Neural-network predictions for real and hypothetical materials (not first-principles results).

1. YNiPdSi2 (I-4m2): ML-r²SCAN atomisation energy per atom 5.3 eV atom⁻¹
2. BrCuSb (No. 166): ML-r²SCAN+rVV10 average interband contribution to Im(ε) in the 800–2500 nm range 5
3. Ir2LiZn8 (C2/m): ML-r²SCAN total solar absorptance of an opaque surface 37 %
4. Ca2O6PrRu (No. 7): ML-r²SCAN shifted to the HSE06 gap threshold energy for direct absorption of 1 per micrometer 2.9 eV
5. ordered Ba0.5Ca0.5Ga (No. 123): ML-r²SCAN rms electron group velocity at EF 7.0 ×10⁵ m/s
6. Ag2CdS3SiTe (No. 8), Ni on the Ag site (NiAg): ML-r²SCAN, against HSE06's band edges depth of the deepest CTL from the closest band edge 0.47 eV
7. Al2O13Rb2Si2Ta2 (No. 15): ML-r²SCAN ρ_calc 4.6 g/cm³
8. LaP2Sc2 (No. 194): ML-r²SCAN magnetic moment per atom 0.01 μ_B/atom
9. As2O12S3 (No. 15), at T = 300 K: ML-r²SCAN+U percentage contribution of tunneling to thermal conductivity 39
10. AuCNbZr (No. 187): ML-r²SCAN ε2 at 1.25 eV excluding the intraband (Drude) term 34
11. MgTiZn (No. 107): ML-r²SCAN imaginary part of the dielectric constant at a wavelength of 633 nm 23
12. O6Sr2TiZr (No. 14): ML-r²SCAN Young's modulus 238 GPa
13. Al4CrB2Rh6 (P-3m1): ML-r²SCAN ε2 at 1 eV excluding the intraband (Drude) term 30
14. BiCl3 (No. 148): ML-r²SCAN r²SCAN bandgap excluding SOC 3.9 eV
15. CaPt2In7 (I4/mmm): ML-r²SCAN atomisation energy per atom 3.5 eV atom⁻¹
16. Pd10YZr (No. 47): ML-r²SCAN ρ_calc 10 g/cm³